1. tetragonal lithium aluminum oxide (I-42d), V<sub>O</sub> defect, in the growth that favours it most: ML-r2SCAN with HSE06 band edges (remark: further charges may be stable) formation energy with the Fermi level at midgap 0.91 eV
2. orthorhombic Fe<sub>3</sub>Al<sub>2</sub>Si<sub>4</sub>(010) deposited on half-Heusler ZrCoBi(110): ML-r2SCAN+rVV10 (remark: this method failed a lab check) work of separation 2.98 J m⁻²
3. orthorhombic Cd<sub>3</sub>MgTe<sub>4</sub> (Amm2), In<sub>Te</sub> defect: an ML model of the study of a defect (r2SCAN+rVV10, against HSE06's band edges) (remark: further charges may be stable) ΔE<sub>f</sub> of the defect at midgap under optimal growth conditions for its formation 2.25 eV
4. tetragonal Al<sub>5</sub>Cu<sub>4</sub>Mn (P4/mmm): ML-r2SCAN meta-GGA (remark: without LO-TO splitting) ω<sub>max</sub>(Γ) 357 cm⁻¹
5. amorphous Si85N15 at 2.633 g/cm³: ML-r2SCAN+rVV10 (remark: a learned potential made the glass) energy of formation ΔE<sub>f</sub> -0.01 eV/atom
6. orthorhombic Zn<sub>2</sub>Mg<sub>3</sub>La<sub>3</sub> (Cmcm): ML-r2SCAN meta-GGA formation energy from the elements -0.18 eV/atom
7. orthorhombic Cr<sub>7</sub>TiTa<sub>16</sub>H<sub>16</sub> (Pbcm), (011) slab: ML-r2SCAN meta-GGA work function Φ 4.16 eV
8. BiSb7Te12 (C2/m), (001) surface, from the bulk band edges: ML-HSE06 hybrid DFT VBM depth below vacuum 4.84 eV
9. triclinic Cu<sub>5</sub>Li<sub>2</sub>Ge<sub>4</sub>O<sub>14</sub> (P-1): ML-HSE06 hybrid DFT formation energy from the elements -1.40 eV/atom
10. amorphous 90Ta<sub>2</sub>O<sub>5</sub>·6Al<sub>2</sub>O<sub>3</sub>·4Y<sub>2</sub>O<sub>3</sub>: ML-r2SCAN+rVV10 (remark: a learned potential made the glass) mass density ρ<sub>m</sub> 7.26 g/cm3
11. monoclinic Hg<sub>2</sub>CuF<sub>8</sub> (C2/m): ML-r2SCAN meta-GGA formation energy from the elements -1.47 eV/atom
12. CsRbCdSiSe4 (Pca21), (101) surface, from the bulk band edges: ML-HSE06 hybrid DFT VBM depth below vacuum 4.97 eV
13. trigonal hafnium diselenide (P-3m1), H<sub>i</sub> defect: ML-HSE06 hybrid DFT (remark: further charges may be stable) donor level (+/0) above E<sub>v</sub> 1.05 eV
14. CrIn2Bi6Mo3Se12S4 (Imm2): ML-r2SCAN meta-GGA average linear thermal expansivity at T = 300 K 11.4 10⁻⁶/K
15. amorphous Si79Mg21 oxynitride with 5% N: ML-r2SCAN+rVV10 (remark: a learned potential made the glass) Young's modulus 81 GPa
16. monoclinic RhCuLiF<sub>6</sub> (C2/c): ML-r2SCAN+U conduction-band effective mass 16.7 m_e
17. TiO2-terminated BaTiO<sub>3</sub>(001) (cubic perovskite type) covered by Pt<sub>3</sub>Sn(111): ML-r2SCAN+rVV10 with HSE06 band edges barrier height Φ<sub>Bn</sub> 0.40 eV
18. orthorhombic SrSnO<sub>3</sub>(001) with a cubic TiW(110) [bcc (110)] overlayer: ML-r2SCAN+rVV10 with HSE06 band edges (remark: this method failed a lab check) barrier height Φ<sub>Bn</sub> -0.29 eV
19. cubic CdTe(110) with a CrB-type NiB(111) overlayer: ML-r2SCAN+rVV10 with HSE06 band edges (remark: this method failed a lab check) barrier height Φ<sub>Bn</sub> 0.22 eV
20. ordered inverse spinel magnesium orthotitanate, Co<sub>Mg</sub> defect: ML-r2SCAN with HSE06 band edges (remark: further charges may be stable) donor level (+/0) above E<sub>v</sub> 2.32 eV
21. rhombohedral Cr<sub>4</sub>LaC<sub>4</sub> (R-3m), (10-14) slab: ML-r2SCAN meta-GGA E<sub>surf</sub> 1.58 J m⁻²
22. Ca(111) on B-ended TiB2(0001) (aluminium diboride structure): ML-r2SCAN+rVV10 (remark: this method failed a lab check) work of separation 3.76 J m⁻²
23. triclinic Rb<sub>6</sub>Np<sub>4</sub>NbAsPb<sub>2</sub>O<sub>23</sub> (P-1): ML-r2SCAN meta-GGA predicted bandgap energy 1.18 eV
24. monoclinic Sn<sub>3</sub>InBa<sub>4</sub>Se<sub>3</sub>S<sub>8</sub> (Cc), (010) slab: ML-r2SCAN meta-GGA VBM depth below vacuum 4.75 eV
25. orthorhombic W<sub>2</sub>Ti<sub>3</sub>Ta<sub>6</sub>Hf (Cmmm): ML-r2SCAN meta-GGA predicted bandgap energy 0.00 eV
26. Ba7Zr(BO3)6 (R-3), Be on B's site: ML-HSE06 hybrid DFT (remark: further charges may be stable) acceptor level (0/-) above E<sub>v</sub> 1.16 eV
27. amorphous 68HfO<sub>2</sub>·32WO<sub>3</sub>: ML-r2SCAN with HSE06's shift (remark: a learned potential made the glass; this method failed a lab check) predicted band gap energy by the Tauc method 4.15 eV
28. VSiTe<sub>3</sub> bilayer: ML-r2SCAN+rVV10 (remark: this method failed a lab check) work of separation 0.290 J m⁻²
29. monoclinic Pd<sub>2</sub>BaS<sub>4</sub> (P2<sub>1</sub>/m), H<sub>i</sub> defect, in the growth that favours it most: ML-r2SCAN with HSE06 band edges (remark: further charges may be stable) formation energy with the Fermi level at midgap 1.15 eV
30. Ca2MgCu3As4 (P-4m2), (001) surface: ML-RPBE RPBE ΔE<sub>ads</sub>(*N) 0.88 eV
31. amorphous Si57Na27B16 oxide: ML-r2SCAN meta-GGA (remark: a learned potential made the glass) dielectric constant κ (static) 5.00
32. ML ZrS<sub>3</sub> contacted by Ir(100): ML-r2SCAN+rVV10 with HSE06 band edges (remark: this method failed a lab check) barrier height Φ<sub>Bn</sub> 0.29 eV